Q: What does ML-DFT-r2SCAN give for triclinic ZrCuO$_3$ (space group P$\bar{1}$, #2) (remark: without LO-TO splitting)?
A: The ω$_{max}$(Γ) is 694 1/cm.

Task: estimate the ML-DFT-HSE06 result for tetragonal Sn$_2$RbCl$_5$ (space group I4/mcm, #140).
Answer: high-frequency dielectric constant 3.80

Q: What does ML-DFT-r2SCAN give for monoclinic PdAg$_2$P$_2$O$_7$ (space group C2/c, #15)?
A: The E$_f$ is -1.53 eV/atom.

Q: What does ML-DFT-r2SCAN give for hexagonal Ti$_2$MgN$_3$ (space group P$\bar{6}$m2, #187)?
A: The E$_f$ is -1.63 eV/atom.

Q: What does ML-r2SCAN+U give for FeSnH4 (space group P-1)?
A: The effective hole mass is 2.74 m0.

Q: What does ML-DFT-HSE06 give for a Ca antisite on the Li site in triclinic Sc$_3$LaCa$_3$Li$_4$S$_{11}$ (space group P1, #1) (remark: further charges may be stable)?
A: The (0/+) defect level above the top of the valence band is 2.64 eV.

Task: estimate the ML-r2SCAN with hybrid band edges result for amorphous LaN on GaN (remark: a learned potential made the glass; this method failed a lab check).
Answer: conduction-band offset ΔE$_c$ (barrier for electrons) 0.09 eV

Task: estimate the ML-vdW-DF-cx result for rhombohedral Ac$_3$Na$_4$SbS$_8$ (space group R$\bar{3}$m, #166).
Answer: E$_f$ -1.60 eV/atom

Q: What does ML-r2SCAN+rVV10 with HSE06 band edges give for La$_2$SiO$_5$(100) (P2$_1$/c) grown on GaN(10$\bar{1}$0) (P6$_3$mc)?
A: The VBO (La$_2$SiO$_5$ relative to GaN) is -1.37 eV.

Task: estimate the ML-r2SCAN+rVV10 result for orthorhombic La$_7$S$_8$ (space group Cmcm, #63).
Answer: predicted band gap E$_g$ 0.00 eV

Task: estimate the ML-DFT-r2SCAN result for monoclinic RuIn$_7$Mg$_8$F$_{40}$ (space group C2, #5).
Answer: low-frequency dielectric constant 6.6

Q: What does an ML model of the study of adsorption in HSE06 (starting from r2SCAN's structures) give for the (1 1 1) surface of monoclinic InTiS$_4$ (space group P2/c, #13)?
A: The HSE06 ΔE$_{ads}$(H) is -0.84 eV.

Q: What does ML-DFT-HSE06 give for monoclinic Hg$_2$As$_3$Cl (space group C2/c, #15)?
A: The predicted band gap E$_g$ is 1.55 eV.

Q: What does ML-DFT-r2SCAN give for monoclinic RhAgRb (space group P2$_1$/c, #14)?
A: The plasma frequency is 2.24 eV.

Q: What does ML-DFT-r2SCAN give for triclinic Ba$_4$Zn$_3$Cu$_3$Ge$_8$Pd$_2$ (space group P$\bar{1}$, #2)?
A: The plasma frequency is 3.49 eV.

Task: estimate the ML-HSE06 with spin–orbit coupling result for GaSb/In0.75Al0.25As0.875Sb0.125 on InAs(110) (remark: this method failed a lab check).
Answer: VBO (GaSb relative to In$_{0.75}$Al$_{0.25}$As$_{0.875}$Sb$_{0.125}$) 0.60 eV

Q: What does ML-r2SCAN+U give for cubic Cu$_3$ScS$_4$O$_{12}$ (space group Im$\bar{3}$, #204)?
A: The predicted band gap E$_g$ is 1.32 eV.

Q: What does ML-DFT-r2SCAN give for rhombohedral ZrB$_4$Ga$_2$ (space group R$\bar{3}$m, #166)?
A: The predicted band gap E$_g$ is 0.00 eV.

Task: estimate the ML-r2SCAN+rVV10 result for triclinic KSb$_2$Cl$_7$ (space group P$\bar{1}$, #2).
Answer: bulk modulus 13.2 GPa

Q: What does ML-r2SCAN+U and HSE06 give for orthorhombic WFe$_2$MnO$_8$ (space group Cmmm, #65)?
A: The low-frequency dielectric constant is 47.9.

Q: What does ML-r2SCAN+rVV10 give for non-crystalline In$_{0.73}$Zn$_{0.16}$Sn$_{0.11}$O$_x$ (remark: a learned potential made the glass)?
A: The E$_{form}$ is -1.74 eV/atom.

Task: estimate the ML-DFT-r2SCAN result for a crystalline Nb$_3$W electrode on a-HfSiO$_4$, interfacial oxygen 7 nm⁻² (remark: a learned potential made the glass).
Answer: unrelaxed W$_{sep}$ 1.70 J m-2

Q: What does ML-DFT-r2SCAN give for rhombohedral Cd$_3$NiF$_8$ (space group R$\bar{3}$, #148)?
A: The effective hole mass is 10.3 m0.

Q: What does ML-r2SCAN+rVV10 give for non-crystalline Zr$_{0.92}$Ti$_{0.08}$O$_x$ (remark: a learned potential made the glass)?
A: The E$_{form}$ is -3.64 eV/atom.

Q: What does ML-DFT-r2SCAN give for the (012) surface of C9H21CuIN3 (space group P21/m)?
A: The IP is 4.08 eV.

Task: estimate the ML-r2SCAN+rVV10 result for orthorhombic PtKRbS$_2$ (space group Imm2, #44).
Answer: effective hole mass 1.42 m0

Q: What does ML-DFT-HSE06 give for Au incorporated on the Cd sublattice in monoclinic CdCu$_2$SiSe$_2$S$_2$ (space group C2, #5) (remark: further charges may be stable)?
A: The (0/+) defect level above the top of the valence band is 0.01 eV.

Q: What does ML-DFT-HSE06 give for triclinic CdZn$_7$Al$_{16}$Ba$_8$O$_{40}$ (space group P1, #1)?
A: The predicted band gap E$_g$ is 4.64 eV.

Task: estimate the ML-r2SCAN and r2SCAN+rVV10 result for orthorhombic InYBa$_2$O$_5$ (space group Cmc2$_1$, #36).
Answer: high-frequency dielectric constant 4.01

Q: What does ML-r2SCAN on a learned potential's paths give for Va$_{Ba}$ migration in trigonal PtYBa$_6$ (space group P$\bar{3}$1c, #163) (path: the easiest)?
A: The migration energy is 0.45 eV.

Task: estimate the ML-DFT-r2SCAN result for Sn and Y on each other's sites in Y6Sn3SeS2 (space group R3) (charge: 0).
Answer: total energy change on exchanging the positions of two nearby atoms 4.69 eV

Task: estimate the ML-DFT-r2SCAN result for the (10$\bar{1}$0) surface of trigonal Rh$_2$TiFe$_{12}$ (space group P312, #149).
Answer: E$_{surf}$ 2.46 J m-2